Estimates, from a fitted model

Columns: ML-estimated band gap [eV]; ML-estimated formation enthalpy [eV/atom]
SmGa(CuTe2)2, 0.71 -0.70
Ag3NbSe3Te, 1.76 -0.41
Rb3Ca3GaSb4, 0.94 -0.79
Cd0.72Zn0.28Te, 1.67 -0.52
KSb0.36Bi0.64S2, 1.27 -0.80
MnZnS2, 3.35 -1.02
NaY(Te2S5)2, 1.67 -0.50
K0.635In0.62Ge0.375Te1.95S0.05, 1.32 -0.59
EuV1.98Ti0.02BiO8, 2.69 -2.55
Ag2Zn2S3, 2.09 -0.56
NaBe4Sb3 (R-3m, no. 166), 0.60 -0.10
NaCu3Cl7 (C2/c), 2.20 -1.00
PbBi0.84Cd1.16Te4, 0.34 -0.29
BiAsSBrCl3, 2.37 -0.71
MgC0.8Al0.2O3, 6.98 -2.48
Pb0.75Mn0.25Br2, 3.26 -1.00
NiSe0.5S0.5, 0.03 -0.44
Zn2NCl0.56Br0.44, 3.17 -0.71
GePbSe3, 1.56 -0.41
RuSi0.4Ge0.6, 0.20 -0.48
CaCu3O4, 1.03 -1.40
Cs2TaNiO4, 2.43 -2.22
CaNa2Se2, 3.51 -1.66
Rb2CdSe1.96S0.04O6 (R-3m, no. 166), 4.79 -1.48
CuLuAs2S6, 1.60 -0.68
Ag8GaS6, 1.16 -0.24
Ag2CuTaSe4, 2.25 -0.49
Ba1.8Ca0.2LiReO6, 2.56 -2.59
Li3.78Al1.22TeO6, 4.80 -2.36
EuLu2S4, 1.89 -2.35
Eu0.95Zn2P1.96Si0.04 (P-3m1, no. 164), 1.29 -0.87
Ga0.07SePb0.93, 0.34 -0.50